README: all listed values are machine-learned estimates of what the stated method would give and should not be cited as calculations or measurements. Some random noise has been added.

The defect binding energy (pair and separate parts all uncharged, positive means bound) obtained with ML-predicted HSE06 for a single Si atom replacing O in the first coordination shell of an extra Cu atom between lattice sites in HfO2 (P21/c) is about 3.1 eV.
The value we adopt for the ML-predicted HSE06 binding energy (cost of moving the two defects far apart, all species neutral) of an added Ag atom on top of the layer directly beside a vacancy left by a missing Mo atom in monolayer MoS2 is about 2.79 eV.
If you need the binding energy for Mo at a site normally held by Si paired with one Na atom in place of a host Si atom at nearest-neighbour distance in 4H-SiC (remark: all defects neutral), ML-predicted HSE06 gives 1.3 eV.
Based on ML-predicted r2SCAN+rVV10, the relaxed separation work (lower of the values for leaving the impurity on the film or on the substrate) for Cu(111) on WO3(010) (monoclinic tungsten trioxide structure) with 6.3 atoms of Si per square nanometre where the two meet (remark: this method failed a lab check: a work of adhesion's change between two substrates) is estimated at about 1.14 J/m².
If you need the binding energy (drop in energy from two distant neutral defects to one neutral pair) for the nearest-neighbour configuration of Te occupying one O site and C occupying one O site in quartz-type GeO2, ML-predicted HSE06 gives about 1.7 eV.
With the ML-predicted HSE06 functional, the trapping energy (energy released when the neutral cluster binds one more neutral interstitial) for Si containing the Au interstitial attached to the GaV cluster works out to about 5.2 eV.
The ML-predicted HSE06 number for the defect binding energy (pair and separate parts all uncharged, positive means bound) of the 1NN complex of one Nb atom in an interstitial position with Zn at an interstitial site in 4H-SiC is 1.6 eV.
At the ML-predicted HSE06 level, the binding energy (separated minus paired, all defects neutral) for the first-neighbour pair formed by one Na atom in an interstitial position and interstitial vanadium in silicon is 0.9 eV.
The ML-predicted HSE06 value of the defect-pair binding energy for the Cl_i defect paired with the B_i defect at nearest-neighbour distance in GeO2 (P3121) (remark: all defects neutral) is 5.7 eV.
Method: ML-predicted HSE06; property: binding energy (separated minus paired, all defects neutral); structure: the 1NN complex of substitutional Br on the S site with the Co_i defect in bulk 2H-MoS2; value: -0.05 eV.
